README: all listed values are machine-learned estimates of what the stated method would give and should not be cited as calculations or measurements. Some random noise has been added.

Property: dopant segregation energy (best interface site relative to the semiconductor interior, negative if the interface is preferred); system: the YGa₆/Si(001) heterointerface hosting an extra H atom between lattice sites (remark: an idealized interface); ML-predicted DFT-r2SCAN value: about -1.4 eV.
We report the ML-predicted r²SCAN+rVV10 relaxed work of adhesion for Mo(110) on tetragonal zirconia-structured HfO₂(101) with 1.5e14 atoms/cm² of H where the two meet (remark: this method failed a lab check: a work of adhesion's change between two substrates) as about 1.9 J/m^2.
Applied to P on the Mo sublattice adjacent to the Se vacancy in MoSe₂ monolayer, ML-predicted DFT-HSE06 gives the complex binding energy (sum of the two neutral formation energies minus that of the neutral pair) as 2.6 eV.
We consider Ca on Ge's site next to Ru on Ge's site in diamond-cubic Ge (Fd-3m), for which the ML-predicted DFT-HSE06 binding energy (positive if they attract) (between neutral defects) is about 1.3 eV.
Estimated complex binding energy for neutral defects (positive = bound) for scandium substituting for germanium adjacent to the zinc interstitial in zinc-blende Si0.5Ge0.5 (ordered alloy structure) (ML-predicted DFT-HSE06): 3.6 eV.
We report the ML-predicted DFT-HSE06 neutral-state binding energy for the nearest-neighbour configuration of the O_Mo substitutional defect and the Ru adatom in MoTe₂ monolayer as 2.9 eV.
We consider the interface between Ni(111) and baddeleyite-structured ZrO₂(001) containing 9.9 atoms of O per square nanometre (remark: this method failed a lab check: a work of adhesion's change between two substrates), for which the ML-predicted r²SCAN+rVV10 relaxed work of adhesion is 1.0 J/m^2.
If you need the segregation energy (energy change on moving the dopant from inside the semiconductor to its most stable interface site) for the Mg/Si(001) interface with the N_Si substitutional defect (remark: an idealized interface), ML-predicted DFT-r2SCAN gives about -3.1 eV.
Q: What is the ML-predicted DFT-r2SCAN relaxed film-substrate work of separation for Ta(110) on AlF₃(10-10) with B at a coverage of 0.81 ML trapped beneath the film (remark: not checked against measurements)? A: 0.16 J/m^2.
Next is the Sb(0001)-on-Ta₂O₅(100) interface carrying O at 0.43 monolayer coverage (remark: not checked against measurements), where ML-predicted DFT-r2SCAN puts the relaxed work of separation at 0.7 J/m^2.
Estimated segregation energy (dopant energy at the best interface site minus that inside the semiconductor) for interstitial vanadium where VSi₂ meets Ge(110) (remark: an idealized interface) (ML-predicted DFT-r2SCAN): about -3.5 eV.
